In place of calculations or measurements, all entries below give a machine-learned model's estimate of what the named method would yield. Some random noise has been added.

Turning to the Sc (0001)-on-TaN-terminated Ta2N (11-21) (ε-Fe2N structure) interface carrying an amount of Al equivalent to 1 ML (remark: this method has passed no lab check, and failed one on pairs that react), the ML-estimated r²SCAN+rVV10 interfacial work of separation amounts to 3.4 J m⁻².
For the V(Sc)–S(i) center in cubic Sc2O3 (Ia-3), the ML-estimated HSE binding energy (neutral defects, positive means attraction) is 6.3 eV.
Entry for a single W interstitial sitting between the Mo3Si film and the SiGe (110) surface (remark: an idealized interface): ML-estimated r²SCAN bulk-to-interface segregation energy = about -2.4 eV.
Question: For CuPd (110) bonded to La2SiO5 (-101) (X1 oxyorthosilicate structure) with O at 0.67 monolayer coverage in between (remark: this method failed a lab check: a work of adhesion's change between two substrates), what is the interfacial work of separation (both surfaces relaxed, impurity retained by the one that binds it more strongly) in ML-estimated r²SCAN+rVV10? Answer: about 1.20 J m⁻².
For the Be-O pair (Be$_\text{Si}$–O$_\text{Si}$) in diamond cubic Si (Fd-3m, #227), the ML-estimated HSE binding energy (positive if they attract) (between neutral defects) is 2.06 eV.
In ML-estimated HSE, the complex binding energy (neutral pair from neutral constituents, positive = bound) associated with zinc in an interstitial position paired with scandium in an interstitial position in InP (indium phosphide) is 0.4 eV.
Method: ML-estimated r²SCAN; property: interfacial segregation energy; structure: a single Cr interstitial in the interfacial region of Cu/Si (111) (remark: an idealized interface); value: -1.8 eV.
If you need the relaxed work of separation (cost per unit area of detaching the film, with the impurity on the more favourable face) for Mo (110) on Y2O3 (110) (bixbyite structure) with O at a dose of 6.3e14 cm^-2 trapped beneath the film (remark: this method failed a lab check: a work of adhesion's change between two substrates), ML-estimated r²SCAN+rVV10 gives 1.2 J m⁻².
Q: What is the ML-estimated r²SCAN best-site segregation energy for In occupying one Si site placed at the Zn-on-Si (110) interface (remark: an idealized interface)? A: -1.3 eV.
ML-estimated r²SCAN puts the energy of segregation (dopant at the optimal interface site minus dopant in the semiconductor) for one Hf atom in an interstitial position where Hf5Ge3 meets Si (111) (remark: an idealized interface) at -3.9 eV.
For the Ni (111)/MgGa2O4 (001) (spinel structure) stack with a sheet density of 1.2e15 Cl atoms per cm² between the layers (remark: this method failed a lab check: a work of adhesion's change between two substrates), the ML-estimated r²SCAN+rVV10 relaxed interfacial work of separation is 0.30 J m⁻².
The table lists the ML-estimated HSE interstitial binding energy (relative to the existing neutral cluster and a distant neutral interstitial, positive if bound) for the complex formed when an interstitial H atom joins a vacant site bordered by three N in substitutional positions in diamond cubic Si (Fd-3m) as 2.9 eV.
Within the ML-estimated r²SCAN approximation, the minimum segregation energy (interface minus semiconductor interior, at the most favourable site) for a single C atom replacing Ge where Be meets Ge (111) (remark: an idealized interface) takes the value -0.61 eV.
